Ba₃CaCu₅Sc [#11], (001) slab by ML-r2SCAN meta-GGA -> surface energy 0.25 J/m^2